Estimates from a network trained on simulations for known or invented materials.

Crystal & Symmetry & Method & Remark & Result \\
\hline
tantalum-titanium metallic glass (55 at.% Ta and 45 at.% Ti) & - & ML-r2SCAN & a learned potential made the glass; the modulus is about 15% above a fully relaxed glass's & E 105 GPa \\
Y$_{5}$TaNb$_{4}$Cu & Fmmm & ML-r2SCAN & - & bulk modulus B$_{0}$ 75 GPa \\
Ca$_{5}$Rh$_{12}$Ga$_{7}$ & R$\bar{3}$m & ML-r2SCAN & - & formation energy from the elements -0.70 eV per atom \\
SrNdCuS$_{3}$ & Pnma & ML-HSE06 & 4f levels left out & predicted VBM–CBM gap 2.00 eV \\
Sb (01$\bar{1}$2)/α-In$_{2}$Se$_{3}$ monolayer (tetrahedral In down) contact & - & ML-r²SCAN+rVV10 with HSE06 band edges & this method failed a lab check & n-type Schottky barrier height 0.35 eV \\
Ba$_{2}$GaNi$_{6}$Ge$_{5}$ & Pmmn & ML-PBEsol & - & ρ(300 K) 41.0 μΩ-cm \\
ThBC & P4122 & ML-PBEsol & - & ρ(300 K) 25.1 μΩ-cm \\
AlLaBa3GeO8 & Pc & ML-r2SCAN & - & hole effective mass m$_{h}$* 7.2 m₀ \\
Pb(001) on CeO2(111) (fluorite structure) & - & ML-r²SCAN+rVV10 with HSE06 band edges & - & n-type Schottky barrier height 0.85 eV \\
AsTe(101) slab & P$\bar{1}$ & ML-r²SCAN+rVV10 & - & surface energy γ 0.23 J/m^2 \\
monoclinic ScTaO$_{4}$ (110) contacted by monoclinic CuAl (001) & - & ML-r²SCAN+rVV10 with HSE06 band edges & this method failed a lab check & n-type Schottky barrier height 1.10 eV \\
Eu$_{5}$Bi$_{3}$ & P6$_{3}$/mcm & ML-r²SCAN+rVV10 & - & bulk modulus B$_{0}$ 35.4 GPa \\